compound & space group & method & K$_{0}$ [GPa] \\
\hline
HfZrAl$_{4}$S$_{10}$ & P$\bar{1}$, No. 2 & ML-r2SCAN+rVV10 & 38.9 \\